Approximate values from a learned model for possibly hypothetical materials

ML-r2SCAN+rVV10 with HSE06 band edges predicts that Cl substituting for S in potassium disulfide (P-62m) (remark: further charges may be stable) has a (0/1−) acceptor level above the valence band of 1.0 eV. ML-r²SCAN predicts that a neutral Os vacancy in PaOs3B (P63/mmc) (Os-rich) has a defect formation enthalpy ΔHf of 1.9 eV. ML-r2SCAN+rVV10 with HSE06 band edges gives Cl substituting for S in As1 S2 Sb2 (C2/m) (in the growth regime where the defect forms most readily) (remark: further charges may be stable) a formation energy (EF = Eg/2) of 0.3 eV. ML-r2SCAN with HSE06's shift gives a-(SiO2)0.658(B2O3)0.242(Al2O3)0.101 (remark: a learned potential made the glass; this method failed a lab check) a predicted Tauc gap of 7.5 eV. ML-r²SCAN gives the C3 Lu15 N13 V3 (111) surface (Ibca) an E_surf of 1.6 J m-2. ML-r2SCAN with HSE06's shift predicts that amorphous As3Te74Se23 (remark: a learned potential made the glass; this method failed a lab check) has a predicted Tauc gap of 0.6 eV. ML-r2SCAN+rVV10 predicts that Ir6 La2 Pd9 Zn12 (P4/mbm) has a bulk modulus B of 168 GPa. ML-r2SCAN with HSE06 band edges predicts that the Mg vacancy in Mg1 N4 Ni2 W1 (P3) (remark: further charges may be stable) has a (0/1−) acceptor level above the valence band of 0.5 eV. ML-r²SCAN predicts that Ag3 Ba1 In1 (Cmcm) has a plasma energy ħω_p of 3.9 eV. ML-HSE predicts that F8 Mo1 V1 (Amm2) has a predicted electronic band gap of 1.9 eV. ML-r²SCAN predicts that Mo1 Ru2 Si1 (P4/mmm) has a rigidity modulus of 154 GPa. ML-r²SCAN gives CsAgF5 (Immm) an electron band mass of 0.5 m_e.